ML-r²SCAN predicts that CsRhCdH6 (space group C2) has a static permittivity of 8.